Estimates for ideal, clean interfaces

P-6m2 MoP(10-10) on Pm-3m TiTc(110); surrogate r2SCAN+rVV10; work of separation 4.6 J m-2